# Approximate values from a learned model for materials that may not exist

With ML-r2SCAN, we obtain for (Te<sub>0.71</sub>Si<sub>0.16</sub>Ti<sub>0.13</sub>)O<sub>2</sub> glass (remark: a learned potential made the glass) a static dielectric constant of 18.5.
Calculations on MgBeBN (space group P-3m1) with ML-r2SCAN yield a bulk modulus of 177 GPa.
With ML-HSE06, we obtain for GeS (space group Cmc2<sub>1</sub>, orthorhombic) an estimated band gap of 1.43 eV.
With ML-r2SCAN+U, we obtain for Ni<sub>7</sub>PbBa<sub>8</sub>F<sub>32</sub> (space group P1, triclinic) an estimated band gap of 4.79 eV.
Calculations on the (10-10) face of WCd<sub>2</sub>BeN<sub>4</sub> (space group P6<sub>3</sub>mc, hexagonal) with ML-r2SCAN+rVV10 yield a surface energy of 1.12 J/m².
With ML-r2SCAN, we obtain for Pt<sub>5</sub>ScTe (space group P4/mmm, tetragonal) a plasma frequency of 3.14 eV.
Calculations on amorphous La<sub>0.8</sub>Er<sub>0.2</sub>O<sub>1.5</sub> on a single-layer MoS<sub>2</sub> substrate with ML-r2SCAN with hybrid band edges (remark: a learned potential made the glass; this method failed a lab check; 4f levels left out) yield an electron barrier of 3.70 eV.
Calculations on amorphous SiO2/HfO2 with an oxide layer of 50% Ag and 50% Rb, at 3.6×10¹⁴ cations/cm² with ML-r2SCAN (remark: a learned potential made the glass; this method failed a lab check; the HfO2 is largely crystalline) yield a threshold shift of -1.546 V.
Calculations on a neutral vacant O site in CrCu<sub>2</sub>B<sub>2</sub>O<sub>6</sub> (space group P2<sub>1</sub>/c, monoclinic) (O-rich) with ML-r2SCAN+U yield a formation energy of 4.52 eV.
With ML-r2SCAN with HSE06 band edges, we obtain for the Au<sub>2</sub>Ga–CdSe(000-1) interface (remark: this method failed a lab check) an electron barrier of 0.07 eV.
With ML-HSE06 with spin–orbit coupling, we obtain for a Ge/Al<sub>0.9375</sub>Ga<sub>0.0625</sub>As<sub>0.6875</sub>Sb<sub>0.3125</sub> heterostructure, strained to InP (001) (remark: this method failed a lab check) a hole barrier from the first layer into the second of 0.84 eV.
With ML-HSE06, we obtain for Co<sub>2</sub>GeO<sub>4</sub> (space group Fd-3m, cubic) an electronic permittivity of 4.09.
With ML-r2SCAN+rVV10, we obtain for InTl<sub>3</sub>TeSe<sub>3</sub> (space group Cm, monoclinic) a mean lattice thermal conductivity with one isotope of each element at 300 K by the Boltzmann equation in r2SCAN of 0.37 W/(m K).
Calculations on a vacant Se site in Li<sub>8</sub>N<sub>2</sub>Se (space group I4<sub>1</sub>md, tetragonal) (growth conditions most conducive to defect formation) with ML-r2SCAN with HSE06 band edges (remark: further charges may be stable) yield a formation energy with Fermi level in mid gap of 0.59 eV.
Calculations on Pt<sub>2</sub>LaSbAs (space group P4/nmm, tetragonal) with ML-r2SCAN yield a shear modulus of 33.2 GPa.
Calculations on Cu<sub>3</sub>Au(111)/WO<sub>3</sub>(001) with ML-r2SCAN+rVV10 (remark: this method failed a lab check) yield a work of separation of 0.73 J/m².